Estimated by a model fitted to DFT

{"compound": "Pnma TiB(101) on P3121 IrGe4(10-10)", "method": "surrogate r²SCAN+rVV10", "separation work [J/m^2]": 4.25}
{"compound": "film of cubic SrPd2(111) on rhombohedral SrNiF6(11-20)", "method": "surrogate r²SCAN+rVV10", "remark": "this method failed a lab check: work of separation", "separation work [J/m^2]": 3.29}
{"compound": "film of tetragonal InGaSb2(100) [zincblende (110)] on cubic MgAl2O4(110)", "method": "surrogate r²SCAN+rVV10", "separation work [J/m^2]": 0.59}
{"compound": "K(110) on a C40-structured NbSi2(0001) substrate", "method": "surrogate r²SCAN+rVV10", "remark": "this method has passed no lab check, and failed one on pairs that react", "ideal work of separation (W_sep) [J/m^2]": 0.93}
{"compound": "film of C15 YRh2(111) on hexagonal NbB2(0001)", "method": "surrogate r²SCAN+rVV10", "separation work [J/m^2]": 4.88}
{"compound": "film of rhombohedral InF3(0001) on monoclinic In6S7(001)", "method": "surrogate r²SCAN+rVV10", "separation work [J/m^2]": 0.41}
{"compound": "film of rhombohedral Y2C(0001) on tetragonal MgF2(101)", "method": "surrogate r²SCAN+rVV10", "remark": "this method failed a lab check: work of separation", "separation work [J/m^2]": 1.01}
{"compound": "Au(001) on a Sn-terminated orthorhombic perovskite-structured CaSnO3(010) substrate", "method": "surrogate r²SCAN+rVV10", "remark": "this method failed a lab check: a work of adhesion's change between two substrates", "ideal work of separation (W_sep) [J/m^2]": 1.17}
{"compound": "film of orthorhombic V2MoO8(010) on rhombohedral SrCN2(11-20)", "method": "surrogate r²SCAN+rVV10", "separation work [J/m^2]": 0.91}
{"compound": "film of cubic PbSe(111) on cubic SrSe(100)", "method": "surrogate r²SCAN+rVV10", "separation work [J/m^2]": 0.34}
{"compound": "film of tetragonal SrWO4(112) on orthorhombic MoO3(100)", "method": "surrogate r²SCAN+rVV10", "separation work [J/m^2]": 0.4}
{"compound": "film of cubic ZrIr3(110) on monoclinic Hf2Te(001)", "method": "surrogate r²SCAN+rVV10", "separation work [J/m^2]": 3.33}
{"compound": "film of cubic Nb3Sn(100) on cubic NaCl(100)", "method": "surrogate r²SCAN+rVV10", "remark": "this method failed a lab check: work of separation", "separation work [J/m^2]": 0.61}
{"compound": "film of cubic Ba3SnO(111) on cubic AlAs(111)A", "method": "surrogate r²SCAN+rVV10", "remark": "this method failed a lab check: work of separation", "separation work [J/m^2]": 1.69}
{"compound": "film of fcc Co(110) on ε-Cu15Si4(110)", "method": "surrogate r²SCAN+rVV10", "separation work [J/m^2]": 3.96}
{"compound": "P-3m1 ZrTe2(0001) on P63mc GaN(10-10)", "method": "surrogate r²SCAN+rVV10", "remark": "this method failed a lab check: work of separation", "separation work [J/m^2]": 0.43}
{"compound": "film of hexagonal Sr(0001) on trigonal Co2AlSi2(0001)", "method": "surrogate r²SCAN+rVV10", "separation work [J/m^2]": 2.14}
{"compound": "film of cubic BaF2(111) on cubic CeO2(110)", "method": "surrogate r²SCAN+rVV10", "separation work [J/m^2]": 0.89}
{"compound": "film of monoclinic MoO2(100) on hexagonal AlN(11-20)", "method": "surrogate r²SCAN+rVV10", "remark": "this method failed a lab check: work of separation", "separation work [J/m^2]": 3.24}
{"compound": "film of cubic Ir(110) on fcc Pt(100)", "method": "surrogate r²SCAN+rVV10", "separation work [J/m^2]": 4.73}
{"compound": "Pmmn Cu3Sn(100) on R-3m KLaTe2(0001)", "method": "surrogate r²SCAN+rVV10", "remark": "this method failed a lab check: work of separation", "separation work [J/m^2]": 0.33}
{"compound": "film of orthorhombic V3B4(110) on rock-salt ThP(100)", "method": "surrogate r²SCAN+rVV10", "separation work [J/m^2]": 2.42}
{"compound": "film of cubic BeSe(100) on rhombohedral BaGeF6(01-12)", "method": "surrogate r²SCAN+rVV10", "separation work [J/m^2]": 0.79}
{"compound": "Cmcm YGe(001) on Fm-3m Au(100)", "method": "surrogate r²SCAN+rVV10", "separation work [J/m^2]": 2.51}